Calculated results with some random noise added

crystal, space group, case, theory, remark, result
zircon-type ZrSiO₄, -, complex formed by a substitutional P impurity at the Si site and a Si vacancy defect (PSi–VSi), approximate HSE06 hybrid DFT, P_Si–v_Si can rearrange into a lower defect; the host may rearrange around v_Si(-1); v_Si can rearrange into a lower defect, pairing energy (positive means attraction) for P(Si)• + v(Si)′ → (P(Si)-v(Si))× 0.16 eV
monoclinic HfO₂, "P2₁/c, monoclinic", complex formed by a substitutional Sn impurity at the Hf site and an O vacancy defect (SnHf–VO), approximate HSE06 hybrid DFT, -, trap level Et − Ev (-/2-) 5.62 eV
rutile GeO₂, -, complex formed by a substitutional Sb impurity at the Ge site and an O vacancy defect (SbGe–VO), approximate HSE06 hybrid DFT, -, pairing energy (positive means attraction) for neutral defects 1.21 eV
Si, -, complex formed by a Pt substitutional and Li in an interstitial position (Pt(Si)–Liᵢ), approximate HSE06 hybrid DFT, -, pairing energy (positive means attraction) for EF = Ev + Eg/2 0.63 eV
Ta, Im-3m, "Si migration by the vacancy mechanism, bcc, on Ta's site, paired with a vacancy of Ta", approximate r2SCAN meta-GGA, -, 3D migration barrier 0.82 eV
ZnSe, -, "Sn diffusing interstitially, neutral", approximate HSE06 hybrid DFT, -, 3D migration barrier 0.11 eV
4H-SiC, -, complex formed by C on the Si site and a substitutional O impurity at the C site (CSi–OC), approximate HSE06 hybrid DFT, -, pairing energy (positive means attraction) for neutral defects 1.86 eV
GaN, -, complex formed by a Ga vacancy defect and F in an interstitial position (v(Ga)–Fᵢ), approximate HSE06 hybrid DFT, v_Ga–F_i can rearrange into a lower defect; F_i can rearrange into a lower defect, pairing energy (positive means attraction) for v(Ga)× + Fᵢ′ → (v(Ga)-Fᵢ)′ 1.98 eV
bixbyite In2O3, Ia-3, N on O's site next to Zn on In's site, approximate HSE06 hybrid DFT, -, trap level Et − Ev (+/-) 1.99 eV
β-Ga₂O₃, "C2/m, monoclinic", complex formed by a substitutional Be impurity at the Ga site and H in an interstitial position (Be(Ga)–Hᵢ), approximate HSE06 hybrid DFT, -, pairing energy (positive means attraction) for Be(Ga)× + Hᵢ• → (Be(Ga)-Hᵢ)• 0.51 eV
fluorite-type CaF₂, "Fm3̄m, cubic", "Be diffusing interstitially, +2 charge state", approximate r2SCAN meta-GGA, -, 3D migration barrier 0.67 eV
corundum (Al₂O₃), -, complex formed by a substitutional C impurity at the O site and a substitutional Ca impurity at the Al site (CO–CaAl), approximate HSE06 hybrid DFT, C_O–Ca_Al(+5) may not be converged; the host may rearrange around C_O–Ca_Al(+3), trap level Et − Ev (5+/3+) 1.74 eV
hexagonal La₂O₃, -, complex formed by a substitutional Si impurity at the La site and a substitutional Si impurity at the La site (SiLa–SiLa), approximate HSE06 hybrid DFT, -, pairing energy (positive means attraction) for Si(La)• + Si(La)• → (Si(La)-Si(La))•• 0.25 eV
monoclinic ZrO₂, "P2₁/c, monoclinic", complex formed by a substitutional Ca impurity at the Zr site and a substitutional N impurity at the O site (CaZr–NO), approximate HSE06 hybrid DFT, -, pairing energy (positive means attraction) for Ca(Zr)′′ + N(O)•••• → (Ca(Zr)-N(O))•• 2.1 eV
MgO, -, "Ga diffusing interstitially, +3 charge state", approximate HSE06 hybrid DFT, -, 3D migration barrier 0.34 eV
AlN, -, complex formed by a substitutional Si impurity at the Al site and the N self-interstitial (Si(Al)–Nᵢ), approximate HSE06 hybrid DFT, -, pairing energy (positive means attraction) for Si(Al)• + Nᵢ• → (Si(Al)-Nᵢ)•• -0.31 eV
rhombohedral LaAlO3, R-3c, Hf on Al's site next to Hf on Al's site, approximate HSE06 hybrid DFT, the host may rearrange around Hf_Al–Hf_Al(0), pairing energy (positive means attraction) for neutral defects 1.02 eV
zincblende SiGe, -, "complex formed by a Si vacancy defect and F in an interstitial position (v(Si)–Fᵢ), atomically ordered alloy", approximate HSE06 hybrid DFT, v_Si–F_i(0) can rearrange into a lower defect; F_i can rearrange into a lower defect, pairing energy (positive means attraction) for neutral defects 2.82 eV
InGaZnO₄, "P2/m, monoclinic", "complex formed by a substitutional Mg impurity at the Zn site and a Ga vacancy defect (MgZn–VGa), atomically ordered alloy", approximate HSE06 hybrid DFT, the host may rearrange around Mg_Zn–v_Ga(0); the host may rearrange around v_Ga(0); v_Ga can rearrange into a lower defect, "pairing energy (positive means attraction) for p-type limit, EF = Ev 0.25 eV"
HfZrO₄, "Pc, monoclinic", "complex formed by a substitutional C impurity at the O site and a substitutional N impurity at the O site (CO–NO), atomically ordered alloy", approximate HSE06 hybrid DFT, a level of C_O–N_O may be missing, trap level Et − Ev (0/-) 3.56 eV
zincblende BAs, "F4̄3m, cubic", "Pt diffusing interstitially, neutral", approximate r2SCAN meta-GGA, -, 3D migration barrier 1.28 eV
GaAs, -, "P diffusing interstitially, +1 charge state", approximate HSE06 hybrid DFT, -, 3D migration barrier 0.95 eV
h-BN, -, complex formed by B on the N site and a substitutional C impurity at the N site (BN–CN), approximate HSE06 hybrid DFT, B_N(+1) may not be converged, pairing energy (positive means attraction) for B(N)• + C(N)× → (B(N)-C(N))• 2.52 eV
sinoite (Si₂N₂O), -, complex formed by O on the N site and H in an interstitial position (O(N)–Hᵢ), approximate HSE06 hybrid DFT, -, pairing energy (positive means attraction) for neutral defects 3.81 eV